These calculated values have been blurred a little, so none is exact

Task: estimate the approximate HSE result for a pair made of a fluorine atom occupying a sulfur lattice site and a phosphorus atom occupying a sulfur lattice site in 2H-molybdenum(IV) sulfide (P6_3/mmc).
Answer: binding energy for n-type limit, EF = Ec (positive = bound) -0.17 eV

Task: estimate the approximate HSE result for Be on C's site next to Sn on C's site in C (Fd-3m).
Answer: trap level Et − Ev (0/-) 5.01 eV

Task: estimate the approximate HSE result for a pair made of aluminum on a lattice site and aluminum on a lattice site in diamond cubic elemental silicon (Fd-3m).
Answer: binding energy for Al_Si′ + Al_Si′ + 2 h⁺ ⇌ (Al_Si–Al_Si)× (positive = bound) 1.06 eV

Task: estimate the approximate HSE result for a pair made of antisite silicon on the carbon sublattice and nitrogen in an interstitial position in 4H-carborundum (remark: Si_C–N_i can rearrange into a lower defect).
Answer: trap level Et − Ev (+/-) 2.27 eV

Task: estimate the approximate HSE result for a pair made of a germanium atom occupying a silicon lattice site and a phosphorus atom occupying a silicon lattice site in beta-trisilicon tetranitride (remark: Ge_Si–P_Si(-3) has rearranged away from the named sites; some electrons of Ge_Si–P_Si(-3) may be the host's own).
Answer: trap level Et − Ev (-/3-) 4.82 eV

Task: estimate the approximate HSE result for S on O's site next to interstitial Li in monoclinic HfO2 (P21/c) (remark: S_O–Li_i(+5) may not be converged; a level of S_O–Li_i may be missing).
Answer: trap level Et − Ev (5+/3+) 1.08 eV

Task: estimate the approximate HSE result for a pair made of a beryllium atom occupying a gallium lattice site and an iron atom occupying a gallium lattice site in alpha-gallium mononitride.
Answer: binding energy for Be_Ga′ + Fe_Ga′ ⇌ (Be_Ga–Fe_Ga)′′ (positive = bound) -0.77 eV

Task: estimate the approximate HSE result for a pair made of a lithium atom occupying an aluminum lattice site and a lithium atom occupying an aluminum lattice site in wurtzite aluminium nitride (remark: Li_Al–Li_Al(-4) may not be converged; Li_Al–Li_Al can rearrange into a lower defect).
Answer: binding energy for Li_Al′′ + Li_Al′′ ⇌ (Li_Al–Li_Al)′′′′ (positive = bound) -2.59 eV

Q: What does approximate HSE give for Sr on Hf's site next to Ti on Hf's site in HfZrO4 (Pc) (an ordered alloy) (remark: the host may rearrange around Sr_Hf–Ti_Hf(0))?
A: The trap level Et − Ev (0/2-) is 1.72 eV.

Task: estimate the approximate r²SCAN result for vacancy-assisted diffusion of substitutional magnesium on iridium sites in fcc iridium (Fm-3m).
Answer: ΔEm for 3D migration 2.87 eV

Q: What does approximate HSE give for a pair made of a germanium atom occupying a gallium lattice site and a hafnium atom occupying a gallium lattice site in monoclinic gallia (remark: at or just beyond a band edge in HSE06)?
A: The trap level Et − Ev (2+/0) is 3.91 eV.

Task: estimate the approximate r²SCAN result for He migration by the interstitial mechanism in GaSb (F-43m) (zinc-blende, charge 0).
Answer: ΔEm for 3D migration 1.15 eV

Task: estimate the approximate HSE result for F migration by the interstitial mechanism in SiGe (F-43m) (ordered zinc-blende, charge -1).
Answer: ΔEm for 3D migration 1.57 eV

Q: What does approximate r²SCAN give for vacancy-assisted diffusion of substitutional nitrogen on oxygen sites in θ-aluminium oxide (C2/m) (q = -1) (remark: At the highest saddle the closed shell isn't the lowest electronic state)?
A: The migration barrier Em in the [0 1 0] direction is 4.62 eV.

Task: estimate the approximate HSE result for a pair made of a copper atom occupying a gallium lattice site and hydrogen in an interstitial position in zinc-blende gallium monoarsenide.
Answer: binding energy for EF = Ev + Eg/2 (positive = bound) 1.6 eV

Q: What does approximate HSE give for Si on Y's site next to interstitial O in cubic Y2O3 (Ia-3)?
A: The trap level Et − Ev (-/3-) is 5.74 eV.